Estimates from a network trained on simulations for known or invented materials.

[ML-r²SCAN+U shifted to the HSE06 gap] Ba4Mn3TiO12 (space group R-3m): direct absorption onset at α = 1 μm⁻¹ = 3.70 eV
[ML-r²SCAN+rVV10 shifted to the HSE06 gap] K2PtO2 (space group I4/mmm): direct absorption onset at α = 1 μm⁻¹ = 3.05 eV
[ML-r²SCAN+rVV10 shifted to the HSE06 gap] LaYSe2F2 (space group R-3m): direct absorption onset at α = 1 μm⁻¹ = 3.07 eV
[ML-r²SCAN+rVV10 shifted to the HSE06 gap] Fr4MgTa2BeS13 (space group Cc): direct absorption onset at α = 1 μm⁻¹ = 3.08 eV
[ML-r²SCAN shifted to the HSE06 gap] Cs2SeOF4 (space group Pca2_1): direct absorption onset at α = 1 μm⁻¹ = 6.67 eV
[ML-r²SCAN shifted to the HSE06 gap] CuAuSe (space group Cmcm): direct absorption onset at α = 1 μm⁻¹ = 1.36 eV
[ML-r²SCAN shifted to the HSE06 gap] BaAlSbO5 (space group C2/c): direct absorption onset at α = 1 μm⁻¹ = 4.96 eV
[ML-r²SCAN+rVV10 shifted to the HSE06 gap] Te14H16Al6O4 (space group P21): direct absorption onset at α = 1 μm⁻¹ = 1.74 eV
[ML-r²SCAN shifted to the HSE06 gap] K2Hf(IO3)6 (space group R-3): direct absorption onset at α = 1 μm⁻¹ = 5.01 eV
[ML-r²SCAN+rVV10 shifted to the HSE06 gap] RaSr2O3 (space group P-3m1): direct absorption onset at α = 1 μm⁻¹ = 4.08 eV
[ML-r²SCAN+rVV10 shifted to the HSE06 gap] Hf6H10GeN8O6 (space group P-1): direct absorption onset at α = 1 μm⁻¹ = 4.55 eV
[ML-r²SCAN shifted to the HSE06 gap] Sr2YAsO6 (space group R-3): direct absorption onset at α = 1 μm⁻¹ = 6.34 eV
[ML-r²SCAN+rVV10 shifted to the HSE06 gap] Rb10ZnGe3Sb2P6 (space group Ibam): direct absorption onset at α = 1 μm⁻¹ = 1.79 eV
[ML-r²SCAN+rVV10 shifted to the HSE06 gap] Pb2ZrS4 (space group Ama2): direct absorption onset at α = 1 μm⁻¹ = 2.30 eV
[ML-r²SCAN shifted to the HSE06 gap] SrCr3O10 (space group P2_1/c): direct absorption onset at α = 1 μm⁻¹ = 3.59 eV
[ML-r²SCAN shifted to the HSE06 gap] RaAu(PO4)2 (space group P-3): direct absorption onset at α = 1 μm⁻¹ = 1.86 eV
[ML-r²SCAN+rVV10 shifted to the HSE06 gap] SrInGe3Se3I6 (space group C2/m): direct absorption onset at α = 1 μm⁻¹ = 1.07 eV
[ML-r²SCAN+rVV10 shifted to the HSE06 gap] Se12H8ClF3N2O3 (space group P-1): direct absorption onset at α = 1 μm⁻¹ = 2.76 eV
[ML-r²SCAN shifted to the HSE06 gap] MgNbO(IO3)5 (space group Cc): direct absorption onset at α = 1 μm⁻¹ = 4.31 eV
[ML-r²SCAN shifted to the HSE06 gap] InGaP4 (space group I-42m): direct absorption onset at α = 1 μm⁻¹ = 1.77 eV
[ML-r²SCAN shifted to the HSE06 gap] RbNaHfS3 (space group C2/c): direct absorption onset at α = 1 μm⁻¹ = 3.42 eV
[ML-r²SCAN+U+rVV10 shifted to the HSE06 gap] Ac2AlVO6 (space group C2/m): direct absorption onset at α = 1 μm⁻¹ = 3.63 eV
[ML-r²SCAN+rVV10 shifted to the HSE06 gap] SrBiBS4 (space group C2/m): direct absorption onset at α = 1 μm⁻¹ = 2.97 eV
[ML-r²SCAN+rVV10 shifted to the HSE06 gap] C14H14O4 (space group P-1): direct absorption onset at α = 1 μm⁻¹ = 3.89 eV